Estimates, from a fitted model

# ML-estimated band gap E_g [electron volts]; ML-estimated melting temperature [K]; ML-estimated thermal conductivity λ [W/(m K)]; ML-estimated linear thermal expansion coefficient [10⁻⁶/K]
Co3PAsO7 (No. 8), 3.34, 1300, 2.2, 10.9
SrAlSiF, 0.79, 1400, 3.6, 15.9
PbGeF6, 6.22, 830, 1.3, 19.0
InSb0.07As0.93, 0.34, 1100, 10, 4.9
CsLi2N, 1.56, 800, 2.4, 24.5
HAg (No. 225), 2.00, 710, 4.1, 25.5
EuHg4Se5, 1.19, 1100, 0.58, 13.5
TcI4 (No. 205), 0.88, 670, 1.0, 29.8
K2NaErI5.85Br0.15 (Fm-3m), 3.70, 870, 0.49, 35.2
KAuBr3, 1.49, 670, 0.56, 35.5
Sr2PbS4, 1.76, 1300, 1.0, 15.0
Sr2PdO3F2, 1.89, 1600, 2.3, 14.4
Rb2CdSn2S6, 2.56, 980, 0.8, 18.8
CsNb0.9Ta0.1N2, 2.16, 1600, 3.3, 14.1
CsYbCa0.08Zn0.92S3, 2.65, 1500, 1.2, 18.1
Ta0.06GdSb1.94BO8, 3.56, 1600, 4.2, 6.7
Sr4La4Zr6Ta2O27, 4.74, 2300, 1.3, 9.4
TiCo0.09Ni0.91O3, 2.43, 1900, 4.5, 9.6
Lu2Bi3Se7I, 0.94, 1300, 0.65, 13.6
Ga0.9Al0.1N, 3.55, 2100, 32, 4.2
Cs2Fe3Te4, 0.69, 1200, 1.3, 25.1
ScGeBiO5, 3.51, 1500, 2.2, 6.7
CuGa0.85In0.15S2, 2.26, 1400, 3.9, 8.6
Li0.66Zn0.34Ge1.8Ga0.2N3 (No. 36), 3.51, 1600, 12, 6.2
Mn(GdTe2)2, 0.96, 1500, 1.1, 10.6
NaCoTe2Se5.92S0.08 (No. 61), 1.18, 680, 0.79, 18.5
SrLi1.95Na0.05Ta2O7, 3.92, 1800, 2.1, 12.1
SmFeS3, 0.74, 1500, 1.5, 13.7
Na6Ga2Hg6Te3S9, 1.78, 970, 0.45, 18.3
Ti0.75Hf0.25O2, 3.30, 2100, 3.1, 7.3
Na5As2Te6, 1.34, 730, 0.67, 33.0
Y1.9In0.1Mn2O7 (No. 227), 1.84, 2000, 3.8, 8.2